# Approximate values from a learned model (not calculations)

According to ML-r2SCAN+rVV10, Cs2InPS (Pmna, No. 53) has a bulk modulus of 20.2 GPa.
At the ML-DFT-r2SCAN level, Mn5Pt4Cu (P4/mmm, No. 123) shows a bulk modulus of 165 GPa.
According to ML-DFT-r2SCAN, Y3Ni8Zn (R3m, No. 160) has a bulk modulus of 138 GPa.
At the ML-r2SCAN+rVV10 level, Cs6Na3GaSb4 (P63/mmc, No. 194) shows a bulk modulus of 16.0 GPa.
According to ML-DFT-r2SCAN, Y3ScZn15GaAu18 (P1, No. 1) has a bulk modulus of 111 GPa.
According to ML-r2SCAN+rVV10, GaCr2Te4 (Fd-3m) has a bulk modulus of 55 GPa.
According to ML-DFT-r2SCAN, Ca5PdAu4 (P4/mmm, No. 123) has a bulk modulus of 57 GPa.
At the ML-r2SCAN+rVV10 level, Sn7PbSeS7 (R3, No. 146) shows a bulk modulus of 28.3 GPa.
According to ML-DFT-r2SCAN, TaGa4Ni2IrSe2 (I4mm) has a bulk modulus of 101 GPa.
At the ML-DFT-r2SCAN level, Na2Se2O3 (Imm2, No. 44) shows a bulk modulus of 30.0 GPa.
At the ML-r2SCAN+rVV10 level, Ba4La2Al3Bi3Te16 (P-4) shows a bulk modulus of 32.7 GPa.
According to ML-DFT-r2SCAN, Li3Rh2Ga (P-3m1, No. 164) has a bulk modulus of 89 GPa.